Estimates from a network trained on simulations for materials that may not exist (not calculations).

ScPtSi [Pnma] by ML-DFT (r2SCAN) → plasma frequency 3.94 eV
In2BaCd [P4/mmm] by ML-DFT (r2SCAN) → formation energy -0.38 eV/atom
InPtPdNa₂ [P3m1, trigonal] by ML-r2SCAN+rVV10 → formation energy -0.30 eV/atom
Ge0.875Sn0.125/Si0.15625Ge0.71875Sn0.125 on GaAs(110) by ML-HSE06 + spin-orbit coupling (remark: this method failed a lab check) → electron barrier from the first layer into the second 0.08 eV
TaTi₇C₈ [Fm3̄m, cubic], (1 1 0)-oriented surface by ML-DFT-PBEsol → work function 3.99 eV
AuFe₂Ge [Fm3̄m, cubic] by ML-r2SCAN+rVV10 → formation energy 0.18 eV/atom
TaP₂O₇ [Pa3̄, cubic], Cr substitutional on Ta (Cr_Ta) by an ML model of the study of a defect (r2SCAN, against HSE06's band edges) (remark: further charges may be stable) → defect's formation energy in mid-gap, under the growth that favours it 0.45 eV
HfGaO₃F [P2₁/c, monoclinic], (1 0 0)-oriented surface by ML-r2SCAN+rVV10 → ionization potential 7.91 eV
MoCoMg [Pnma, orthorhombic] by ML-DFT-PBEsol → bulk modulus 143 GPa
amorphous Zr55As45 oxide by ML-r2SCAN+rVV10 (remark: a learned potential made the glass) → density 4.79 g/cm³
CuGaS2 [I-42d] by ML-DFT (r2SCAN) → estimated band gap 1.25 eV
Sn₃BaS₄ [Cm, monoclinic] by ML-r2SCAN+rVV10 → estimated band gap 1.20 eV
AmAgCs₂Cl₆ [Fm3̄m, cubic] by ML-r2SCAN+rVV10 → hole mass 2.00 m_e
SnK₂Br₄ [Cmmm, orthorhombic] by ML-r2SCAN+rVV10 → electron effective mass 0.75 m_e
Sc₃Y₂Si₂Te₂Se [R3m, rhombohedral] by ML-r2SCAN+rVV10 → formation energy -1.38 eV/atom
film of Ta₂B(001) (I4/mcm) on Y₂MoO₆(010) (C2/c), coincidence cell 2 by ML-r2SCAN+rVV10 (remark: this method failed a lab check) → work of separation 3.02 J/m²
film of Ti₂GaN(0001) (P6₃/mmc) on Ba₃GeO(010) (Pnma), coincidence cell 2 by ML-r2SCAN+rVV10 (remark: this method failed a lab check) → work of separation 1.59 J/m²
interface between Pd(111) and Sn-terminated Ti₂SnC(0001) by ML-r2SCAN+rVV10 (remark: this method failed a lab check) → work of separation 3.42 J/m²
W₂FeMnO₈ [P6₃mc, hexagonal] by ML-hybrid DFT (HSE06) → estimated band gap 2.00 eV
Ge/a-SiO₁.₇₁N₀.₁₉ interface by ML-r2SCAN with hybrid band edges (remark: a learned potential made the glass; this method failed a lab check) → electron barrier 4.21 eV
Ga-doped Au at 750 K by ML-DFT (r2SCAN) → free energy of segregation to grain boundaries -0.29 eV
Cu₃Rh electrode on a-Al₂O₃ by ML-DFT (r2SCAN) (remark: a learned potential made the glass) → unrelaxed work of separation 1.24 J/m²
Cu₂LiSbS₄ [Pmn2₁, orthorhombic] by ML-DFT (r2SCAN) → electron effective mass 0.32 m_e
CdP6ON10 [C2/m], (10-1) surface, from the bulk band edges by ML-hybrid DFT (HSE06) → ionization potential 7.12 eV